A fitted model's guesses for real and hypothetical materials

Calculations on amorphous SiO2/HfO2 with an oxide layer of Pb with ML-r2SCAN meta-GGA (remark: a learned potential made the glass; this method failed a lab check; the HfO2 is largely crystalline) yield a threshold voltage shift of -0.91 V.
Calculations on an amorphous SiO2–HfO2 dielectric stack incorporating a layer of Cs–Sc–O with cation fractions of 75% Cs and 25% Sc with ML-r2SCAN meta-GGA (remark: a learned potential made the glass; this method failed a lab check; the HfO2 is largely crystalline) yield a threshold voltage shift of -1.75 V.
With ML-r2SCAN meta-GGA, we obtain for an amorphous SiO2–HfO2 dielectric stack incorporating a layer of Gd–Sr–O with cation fractions of 75% Gd and 25% Sr (remark: a learned potential made the glass; this method failed a lab check; the HfO2 is largely crystalline) a threshold voltage shift of -0.67 V.
With ML-r2SCAN meta-GGA, we obtain for an amorphous SiO2–HfO2 dielectric stack incorporating a layer of Ge–Ga–O with cation fractions of 75% Ge and 25% Ga (remark: a learned potential made the glass; this method failed a lab check; the HfO2 is largely crystalline) a threshold voltage shift of -0.01 V.
With ML-r2SCAN meta-GGA, we obtain for an amorphous SiO2–HfO2 dielectric stack incorporating a layer of Th–La–O with cation fractions of 75% Th and 25% La (remark: a learned potential made the glass; this method failed a lab check; the HfO2 is largely crystalline) a threshold voltage shift of -0.46 V.
Calculations on an amorphous SiO2–HfO2 dielectric stack incorporating a layer of Yb–Ta–O with cation fractions of 75% Yb and 25% Ta with ML-r2SCAN meta-GGA (remark: a learned potential made the glass; this method failed a lab check; the HfO2 is largely crystalline) yield a threshold voltage shift of -0.17 V.
With ML-r2SCAN meta-GGA, we obtain for an amorphous SiO2–HfO2 dielectric stack incorporating a layer of B–Al–O with cation fractions of 75% B and 25% Al (remark: a learned potential made the glass; this method failed a lab check; the HfO2 is largely crystalline) a threshold voltage shift of -0.11 V.
With ML-r2SCAN meta-GGA, we obtain for an amorphous SiO2–HfO2 dielectric stack incorporating a layer of Lu–Zr–O with cation fractions of 50% Lu and 50% Zr (remark: a learned potential made the glass; this method failed a lab check; the HfO2 is largely crystalline) a threshold voltage shift of -0.14 V.
With ML-r2SCAN meta-GGA, we obtain for an amorphous SiO2–HfO2 dielectric stack incorporating a layer of Dy–Li–O with cation fractions of 50% Dy and 50% Li (remark: a learned potential made the glass; this method failed a lab check; the HfO2 is largely crystalline) a threshold voltage shift of -0.68 V.
With ML-r2SCAN meta-GGA, we obtain for an amorphous SiO2–HfO2 dielectric stack incorporating a layer of Ge–Tc–O with cation fractions of 75% Ge and 25% Tc (remark: a learned potential made the glass; this method failed a lab check; the HfO2 is largely crystalline) a threshold voltage shift of -0.18 V.
Calculations on an amorphous SiO2–HfO2 dielectric stack incorporating a layer of Ag–Mo–O with cation fractions of 75% Ag and 25% Mo with ML-r2SCAN meta-GGA (remark: a learned potential made the glass; this method failed a lab check; the HfO2 is largely crystalline) yield a threshold voltage shift of -0.86 V.
Calculations on amorphous SiO2/HfO2 with an oxide layer of 75% Na and 25% Sc with ML-r2SCAN meta-GGA (remark: a learned potential made the glass; this method failed a lab check; the HfO2 is largely crystalline) yield a threshold voltage shift of -1.31 V.
With ML-r2SCAN meta-GGA, we obtain for an amorphous SiO2–HfO2 dielectric stack incorporating a layer of B–Pr–O with cation fractions of 50% B and 50% Pr (remark: a learned potential made the glass; this method failed a lab check; the HfO2 is largely crystalline) a threshold voltage shift of -0.42 V.
Calculations on an amorphous SiO2–HfO2 dielectric stack incorporating a layer of Nd–Mo–O with cation fractions of 75% Nd and 25% Mo with ML-r2SCAN meta-GGA (remark: a learned potential made the glass; this method failed a lab check; the HfO2 is largely crystalline) yield a threshold voltage shift of -0.45 V.
With ML-r2SCAN meta-GGA, we obtain for an amorphous SiO2–HfO2 dielectric stack incorporating a layer of Mn–Ti–O with cation fractions of 75% Mn and 25% Ti (remark: a learned potential made the glass; this method failed a lab check; the HfO2 is largely crystalline) a threshold voltage shift of -0.32 V.
Calculations on an amorphous SiO2–HfO2 dielectric stack incorporating a layer of La–Tl–O with cation fractions of 50% La and 50% Tl with ML-r2SCAN meta-GGA (remark: a learned potential made the glass; this method failed a lab check; the HfO2 is largely crystalline) yield a threshold voltage shift of -0.92 V.